Machine-learning estimates, not calculations

Calculations on Li at a site normally held by Si adjacent to As at a site normally held by O in α-quartz SiO2 (P3221) with surrogate HSE06 (remark: shallow levels aren't counted) yield a CBM-referenced depth of ε(-2/-3) of 1.59 eV.